Estimates, from a fitted model

Columns: ML-estimated band gap [eV]; ML-estimated enthalpy of formation [eV/atom]; ML-estimated bulk modulus [gigapascals]; ML-estimated volume per atom [Å³]
Tl3AsTe2.9S0.1 | 0.82 -0.22 18.3 32.4
Li2ZnC | 1.58 -0.12 67 11.31
Cs2GeI2NCl5 | 2.28 -1.1 10.1 34.3
MgGeP2 | 2.08 -0.41 71 21.9
BaLa2Te4 | 1.48 -1.9 40.2 36.1
CuLa3SiSe7 | 2.14 -1.6 59 25.0
Cd0.83Cu0.17S | 1.81 -0.68 63 23.2
YbNb(CaO3)2 | 3.65 -3.4 146 12.78